Within ML-r²SCAN, amorphous Ni67P24Zr9 (remark: a learned potential made the glass) is found to have a formation energy of -0.51 eV/atom.

amorphous Si56Ta44 oxynitride with 87% N was studied in ML-r²SCAN+rVV10 (remark: a learned potential made the glass), where its formation energy equals -1.37 eV/atom.

glassy Zr34As30S24Se12 was studied in ML-r²SCAN+rVV10 (remark: a learned potential made the glass), where its formation energy equals -1.07 eV/atom.

Within ML-r²SCAN+rVV10, amorphous Si20Se80 (remark: a learned potential made the glass) is found to have a formation energy of -0.21 eV/atom.